ML-r²SCAN predicts that the (100) surface plane of ordered Ba0.5Sr0.5O2 (space group C2/m, monoclinic) (from the bulk band edges) has an E_vac − E_VBM of 4.80 eV.
an ML model of a dielectric-dependent hybrid with spin–orbit coupling gives K0.5Ag0.5NbO3/strontium hafnate, coherently strained to (001)-oriented BiScO3 (remark: this method failed a lab check) a band offset VBM(K0.5Ag0.5NbO3) − VBM(SrHfO3) of 0.84 eV.
ML-r2SCAN with HSE06 band edges predicts that silicon(110) contacted by Pt5Ga3, with segregated Ir (remark: this method failed a lab check) has a Schottky barrier Φ_n of 0.73 eV.
ML-r²SCAN gives amorphous Ta49Zr33Y18 oxide (remark: a learned potential made the glass) an ε(0) of 20.6.
ML-r2SCAN+rVV10 gives amorphous indium lanthanum tin oxide (In0.43La0.33Sn0.24O1.62) (remark: a learned potential made the glass) a mass density (ρ) of 6.54 g/cm3.
ML-r2SCAN+rVV10 with HSE06 band edges gives Ga2AsP(100) [zincblende (110)] covered by boron arsenide (111)B, lattice match 2 a band offset VBM(BAs) − VBM(Ga2AsP) of 0.44 eV.
ML-r2SCAN with HSE06 band edges predicts that gold at the magnesium position in magnesium metasilicate (MgSiO3) (space group C2/c, monoclinic) (defect formation energy minimized over growth conditions) (remark: further charges may be stable) has a midgap formation energy of 2.38 eV.
ML-r2SCAN+rVV10 with HSE06 band edges predicts that a scandium diboride (10-11) contact to Al6Ge5(11-20) (remark: this method failed a lab check) has a Schottky barrier Φ_n of 0.57 eV.
ML-r2SCAN+rVV10 with HSE06 band edges predicts that R-3m Pt3Te4(0001) on R-3m RbNdS2(10-14) (remark: this method failed a lab check; 4f levels left out) has a Schottky barrier Φ_n of 2.07 eV.
ML-r²SCAN gives Ga5Cu6SiNi4Sn (space group I4/mmm, tetragonal) a bulk modulus of 144 GPa.
ML-HSE gives the (110) surface plane of Cs2Hg6S7 (cesium mercury sulfide) (space group P4_2nm, tetragonal) (from the bulk band edges) an E_vac − E_VBM of 5.32 eV.
ML-r2SCAN+rVV10 gives the (01-18) surface of CaCdS2 (space group R-3m) a γ_surf of 0.62 J/m².
ML-GGA-PBEsol predicts that NbGa2C3 (niobium gallium carbide) (space group P-6m2, hexagonal) has a shear modulus of 100 GPa.
ML-HSE predicts that Ag8TeO6 (space group Pban, orthorhombic) has an estimated E_g of 1.23 eV.
ML-r2SCAN+U+rVV10 predicts that Rb2NpFe2I6Br4 (space group Cmc2_1, orthorhombic) has a heat of formation of -1.16 eV/atom.
ML-r2SCAN+rVV10 with HSE06 band edges gives ML zirconium diselenide/PtTe (remark: this method failed a lab check) a Schottky barrier Φ_n of 0.24 eV.